compound	space group	method	compression modulus [GPa]
Ba3Zr3Si9TcWAu3	P4mm, tetragonal	ML-r2SCAN	94
lead actinium oxide Pb2Ac2O7	P2_1, monoclinic	ML-r2SCAN	117
strontium lutetium oxide Sr21Lu6O26	P1, triclinic	ML-r2SCAN	93
BiBaBS4	P-1, triclinic	ML-r2SCAN+rVV10	29.8
AgFeCl3	C2/m	ML-r2SCAN+rVV10	28.8
CaTlRbSi4O10	P-1, triclinic	ML-r2SCAN+rVV10	48.6
Al3MnMgCaB3O12	Pccm, orthorhombic	ML-r2SCAN	171
Ba4MgAu intermetallic	P-1, triclinic	ML-r2SCAN	13.1
Cu3HgSe4	P-43m	ML-r2SCAN	67
SnVMnLiF8	P1, triclinic	ML-r2SCAN	36.3
Cu6MnTaTe8	P-4m2	ML-r2SCAN+rVV10	36.1
cadmium hafnium nitride CdHfN2	R-3, rhombohedral	ML-PBEsol	179